ML estimates for known or invented materials:

formula, theory, remark, mass density (ρ) [g/cc]
amorphous Pd50Ca50 oxide, ML-r²SCAN+rVV10, a learned potential made the glass, 4.74
Ge17Sb12Te9Se62 glass (at.%), ML-r²SCAN+rVV10, a learned potential made the glass, 4.63
"HfO2–TiO2–SiO2–Ta2O5 glass (83.1 mol% HfO2, 8.2 mol% TiO2, 6.2 mol% SiO2, 2.6 mol% Ta2O5)", ML-r²SCAN+rVV10, a learned potential made the glass, 8.58
"Al2O3–SiO2–ZrO2 glass (46 mol% Al2O3, 36.5 mol% SiO2, 17.5 mol% ZrO2)", ML-r²SCAN+rVV10, a learned potential made the glass, 3.25
"SiO2–Ga2O3–SnO2–In2O3 glass (50 mol% SiO2, 17.9 mol% Ga2O3, 21.8 mol% SnO2, 10.3 mol% In2O3)", ML-r²SCAN+rVV10, a learned potential made the glass, 4.45
Ge37As20Te31Se12 glass (at.%), ML-r²SCAN+rVV10, a learned potential made the glass, 5.16
In33Ge44Te13Se10 glass (at.%), ML-r²SCAN+rVV10, a learned potential made the glass, 5.84
amorphous Ni25Fe50Zr10P15, ML-DFT (r2SCAN), a learned potential made the glass, 7.41
Al0.66Si0.28B0.06O0.66N0.66 glass, ML-r²SCAN+rVV10, a learned potential made the glass, 2.99
Ga11Sn8Te5Se76 glass (at.%), ML-r²SCAN+rVV10, a learned potential made the glass, 4.66
Si0.71Y0.29O0.6N0.83 glass, ML-r²SCAN+rVV10, a learned potential made the glass, 3.66
"ZnO–MgO–HfO2 glass (65 mol% ZnO, 21 mol% MgO, 14 mol% HfO2)", ML-r²SCAN+rVV10, a learned potential made the glass, 5.85
Ge22Si50Se28 glass (at.%), ML-r²SCAN+rVV10, a learned potential made the glass, 3.73
amorphous Hf48La27Co25 oxide, ML-r²SCAN+rVV10, a learned potential made the glass, 7.76
"B2O3–P2O5–CaO glass (46.2 mol% B2O3, 21.8 mol% P2O5, 31.9 mol% CaO)", ML-r²SCAN+rVV10, a learned potential made the glass, 2.45
W0.43Sr0.31B0.26O1.47N0.35 glass, ML-r²SCAN+rVV10, a learned potential made the glass, 5.36